Approximate values: calculated results with some random noise added.

The Em (3D) that approximate DFT (r2SCAN) assigns to interstitial Ge diffusion in gallium(III) phosphide (neutral charge state) is about 1.1 eV.
Next is Si migration by the vacancy mechanism in TaC (Fm-3m, rock-salt, on Ta's site, paired with a vacancy of Ta) (remark: The lowest form has the vacancy as far from the guest as the definition allows, so they may repel, and be kept together only by the definition), where approximate DFT (r2SCAN) puts the Em (3D) at about 4.68 eV.
The approximate DFT (r2SCAN) value of the migration energy along [0 0 1] for interstitial Fe diffusion in rutile titania (3+ charge state, unpaired electrons: 3) (remark: The test that the top is a first-order saddle didn't settle; If the spin changes on the way, to 5 unpaired electrons, the barrier in r2SCAN could be as low as 0.20 eV; In HSE06 the form with 5 unpaired electrons is 0.30 eV lower, and its own barrier is 0.24 eV) is 0.69 eV.
In approximate DFT (r2SCAN), the migration energy along [0 0 1] associated with interstitial Ni diffusion in zircon-type hafnium orthosilicate (2+ charge state, unpaired electrons: 2) is 0.68 eV.
Using approximate DFT (r2SCAN), we find that the Em in the (0 0 1) plane for Vac(Ta)-mediated Re(Ta) diffusion in WC-type tantalum mononitride is about 3.95 eV.
According to approximate hybrid DFT (HSE06), the Em (3D) for interstitial Hf diffusion in rhombohedral LAO (4+ charge state) (remark: In r2SCAN a form with the displaced host atom further from the guest, or the host further rearranged, lies up to 0.5 eV below the lowest compact form) equals about 3.70 eV.
According to approximate hybrid DFT (HSE06), the migration energy along [1 0 0] for interstitial As diffusion in ordered ferroelectric HZO (5+ charge state) equals about 2.61 eV.
When Vac(Ni)-mediated Cu(Ni) diffusion in fluorite-type nickel disilicide (remark: In r2SCAN the search met a form with two or more host atoms on other elements' sites, 2.9 eV under the path's top) is treated with approximate DFT (r2SCAN), the Em (3D) is 3.1 eV.
Result for Si migration by the interstitial mechanism in GeO2 (P42/mnm, rutile, charge +4), approximate hybrid DFT (HSE06) level, migration energy along [0 0 1]: 1.0 eV.
Turning to Pd migration by the interstitial mechanism in BAs (F-43m, zinc-blende, charge 0), the approximate DFT (r2SCAN) Em (3D) amounts to 0.72 eV.
In the approximate DFT (r2SCAN) description of interstitial Ni diffusion in gallium antimonide (neutral charge state), the Em (3D) is about 0.4 eV.
Estimated Em (3D) for H migration by the interstitial mechanism in ZnS (F-43m, zinc-blende, charge +1) (approximate DFT (r2SCAN)): about 0.7 eV.
The entry for Vac(Ge)-mediated In(Ge) diffusion in germanium (1- charge state) (remark: At the lowest form or the saddle a carrier is only weakly bound, and spreads over much of the supercell) records the approximate hybrid DFT (HSE06) Em (3D) as 1.52 eV.
The approximate DFT (r2SCAN) functional places the Em (3D) for Vac(Zn)-mediated In(Zn) diffusion in zinc(II) selenide (1- charge state) at 1.16 eV.
For interstitial Co diffusion in ordered crystalline IGZO (2+ charge state, unpaired electrons: 3), the migration energy along [0 1 0] at the approximate DFT (r2SCAN) level of theory is about 0.61 eV.
Next is Au migration by the interstitial mechanism in ZnSe (F-43m, zinc-blende, charge +1), where approximate hybrid DFT (HSE06) puts the Em (3D) at about 0.3 eV.
Note that the approximate DFT (r2SCAN) Em in the (0 0 1) plane for interstitial Hf diffusion in zinc(II) oxide (4+ charge state) is about 2.13 eV.
